Machine-learning estimates, not calculations

Crystal & System & Theory & Remark & (4+/3+) transition level below the conduction band [eV] \\
\hline
w-AlN & Mnᵢ-Coᵢ complex & surrogate HSE06 & shallow levels aren't counted & 4.49 \\